All values below are estimates from a machine-learned model of what the named method would give, not calculations or measurements. Some random noise has been added.

For a film of strontium(111) on ditungsten boride (101) with 10.7 atoms of O per square nanometre at the interface (remark: this method has passed no lab check, and failed one on pairs that react), the interfacial work of separation (both surfaces relaxed, impurity retained by the one that binds it more strongly) at the estimated r2SCAN+rVV10 level of theory is about 1.8 J m⁻².
Next is cobalt disilicide (110) coated with indium(101), with 9.0 atoms/nm² of Cl at the boundary (remark: this method has passed no lab check, and failed one on pairs that react), where estimated r2SCAN+rVV10 puts the impurity-modified work of separation at 0.9 J m⁻².
Question: For copper(001)/tantalum(V) nitride (110) with 8.9e14 C atoms per square centimetre between film and substrate (remark: this method failed its lab check), what is the relaxed film-substrate work of separation in estimated r2SCAN+rVV10? Answer: 0.9 J m⁻².
When the niobium(110)/baddeleyite-structured hafnium oxide (1̄11) interface after the addition of Ti at a coverage of 1.00 ML (remark: this method failed a lab check: a work of adhesion's change between two substrates) is treated with estimated r2SCAN+rVV10, the relaxed work of separation (impurity left on the energetically preferred surface) is 2.58 J m⁻².
The impurity-modified work of separation obtained with estimated r2SCAN for silver(111)/nickel germanide (111) with C impurities at 7.4e14 cm⁻² between film and substrate (remark: not checked against measurements) is 0.92 J m⁻².
Turning to the ruthenium(0001)-on-tantalum monoboride (111) interface carrying F at an areal density of 8.2 nm^-2 (remark: this method has passed no lab check, and failed one on pairs that react), the estimated r2SCAN+rVV10 interfacial work of separation amounts to 0.9 J m⁻².
Based on estimated r2SCAN+rVV10, the work of adhesion (energy per area to part the interface into relaxed surfaces, leaving the impurity where the energy is lower) for gold(001)/molybdenum diboride (101̄4) with 7.1 F atoms per square nanometre between film and substrate (remark: this method has passed no lab check, and failed one on pairs that react) is estimated at 0.77 J m⁻².
According to estimated r2SCAN+rVV10, the relaxed separation work (lower of the values for leaving the impurity on the film or on the substrate) for the thallium(0001)/palladium silicide (0001) boundary decorated with 4.8 atoms of S per square nanometre (remark: this method has passed no lab check, and failed one on pairs that react) equals 1.22 J m⁻².
Checked the estimated r2SCAN relaxed work of separation (impurity left on the energetically preferred surface) for bismuth(0001) on polar orthorhombic hafnia-structured hafnium oxide (110) with 11.6 atoms of F per square nanometre where the two meet (remark: not checked against measurements) and got 1.33 J m⁻².
[estimated r2SCAN+rVV10] The relaxed adhesion energy (work per area to split the interface, minimized over which surface keeps the impurity) for an overlayer of gold(001) on palladium silicide (0001) with 1/3 ML of Cr at the buried interface (remark: this method has passed no lab check, and failed one on pairs that react) is 2.50 J m⁻².
